TbMnZn7Re2 (R-3m)
functional: ML-DFT (r2SCAN)
lattice vibrational free energy at 298 K: -31 meV atom⁻¹

Ga₅La₃ (P-62m)
functional: ML-DFT (r2SCAN)
550 nm reflectance: 58.1 %

AuRhZnSn (I-4m2)
functional: ML-DFT (r2SCAN)
plasma frequency along the direction where it is highest: 6.49 eV

BiLaS3 (R3m)
functional: ML-r²SCAN+rVV10 and r²SCAN
largest effective transverse piezoelectric coefficient of a clamped film: 1.32 C/m2

HfZrNbPt (P4mm)
functional: ML-DFT (r2SCAN)
650 nm reflectance: 63.5 %

CaCrO₈Se₂ (P-1)
functional: ML-r²SCAN+U shifted to the HSE06 gap
predicted absorption onset energy minus bandgap: 0.179 eV

CoRu2Al3 (P4/mmm)
functional: ML-DFT (r2SCAN)
mean-field ordering temperature: 115 K

Y2CuAgSe2 (Pnnm)
functional: ML-DFT (r2SCAN)
lowest principal unscreened plasma frequency: 1.77 eV

C12H36PuCl3O6S6 (R-3)
functional: ML-r²SCAN + SOC
spin-orbit-induced spin splitting in the valence band: 0.00 meV

Ge₁₅H₁₄O₇ (P2₁)
functional: ML-r²SCAN+rVV10
predicted direct band gap: 2.48 eV

N₃Sc₄ (I4/mmm)
functional: ML-DFT (r2SCAN)
interband ε2 at 3 eV: 4.47

La6Ga3Ag8BiPb (P4/mmm)
functional: ML-DFT (r2SCAN)
interband ε2 at 1.5 eV: 21.7